# Estimates from a network trained on simulations for real and hypothetical materials (not simulated directly)

formula, space group, case, method, result
CaAs7, P21/c, (010) surface, ML-r²SCAN+rVV10, ionization potential 4.54 eV
Ca3AlN3, Cmcm, 300 K, ML-r2SCAN, isotopically pure lattice thermal conductivity 6.5 W/m·K
Ge2IrSi21O48, C2, -, ML-r2SCAN, bulk elastic modulus 40.9 GPa
Ca3CoTe, Pnma, -, ML-r²SCAN+rVV10, ωp 1.25 eV